Formula  Symmetry  Method  Elastic stiffness C11 [GPa]
Au13Pd2Sn2Ca4  P-1, No. 2  ML-r2SCAN meta-GGA  123
Y3Ge2Zn  P4/mmm  ML-r2SCAN meta-GGA  127
CrAg6F12  R-3, No. 148  ML-r2SCAN meta-GGA  83
Co3InZn2K3  R-3m, No. 166  ML-r2SCAN meta-GGA  58
Zr11ZnNiB15Pb3  P4mm, No. 99  ML-r2SCAN meta-GGA  333
SnLa6S5  C2/m, No. 12  ML-r²SCAN+rVV10  131
Be6RhNi  Fm-3m, No. 225  ML-r2SCAN meta-GGA  247
SnScBa2  Fm-3m, No. 225  ML-r2SCAN meta-GGA  48
Au3KGeS4  P212121, No. 19  ML-r²SCAN+rVV10  41
TaVIn4  C2/m  ML-r2SCAN meta-GGA  136
Li6FeI8  I4/mmm  ML-r²SCAN+U  34
Y4V5Zr2  C2/m, No. 12  ML-r2SCAN meta-GGA  104
Nb3CSb  Cmcm, No. 63  ML-r2SCAN meta-GGA  258
Ir6AgIn4ZnSc2  C2, No. 5  ML-r2SCAN meta-GGA  254
Ba2Sb4SiS10  P42/mbc, No. 135  ML-r2SCAN meta-GGA  53
CrCs3Te8  R-3m  ML-r²SCAN+rVV10  32
LaGeCo  I-4m2, No. 119  ML-r2SCAN meta-GGA  127
PbBaSiO4  P212121, No. 19  ML-r2SCAN meta-GGA  98
Al2Ga9Y3  Immm, No. 71  ML-r2SCAN meta-GGA  133
Cs2HgGeS4  I-42m, No. 121  ML-r2SCAN meta-GGA  39
V2CdO2F8  C2/m, No. 12  ML-r²SCAN+rVV10  41
BaMgPt2Zn  I-4m2  ML-r2SCAN meta-GGA  115
Tl3La4Li  Im-3m, No. 229  ML-r2SCAN meta-GGA  59
SiB4CO6  P-1, No. 2  ML-r2SCAN meta-GGA  214